1. LaGa0.25Sc0.75O3/KNbO3 heterojunction, strained to BiGaO3 (001): an ML model of a dielectric-dependent hybrid+SOC (remark: this method failed a lab check) hole barrier from the first layer into the second 0.1 eV
2. Ba2TiSi2O8 (100) [P4bm] on top of ScPdSb (100) [F-43m]: ML-r2SCAN+rVV10 with HSE06 band edges valence offset (film less substrate) -4.9 eV
3. MgCrRh2 in P4/mmm, tetragonal: ML-r2SCAN shear modulus 77 GPa
4. CaZn7(O2)8 in R-3, O vacancy: ML-r2SCAN with HSE06 band edges (remark: further charges may be stable) transition level above valence band (0/-1) 2.0 eV
5. amorphous Hf36S31Al23Ge10 oxide: ML-r2SCAN+rVV10 (remark: a learned potential made the glass) formation energy -2.8 eV/atom
6. non-crystalline WO3–TiO2 (63 mol% WO3, 37 mol% TiO2): ML-r2SCAN+rVV10 (remark: a learned potential made the glass) density 5.0 g/cm³
7. CuMo2S4 in Fd-3m, cubic, Cu–Mo antisite pair, charge: 0: ML-r2SCAN energy to exchange two nearby atoms 2.6 eV
8. (102)-oriented Zr5Ge4 surface in P2_1/c, monoclinic: an ML model of the study of adsorption in HSE06 (starting from r2SCAN's structures) adsorption energy of F by HSE06 -2.7 eV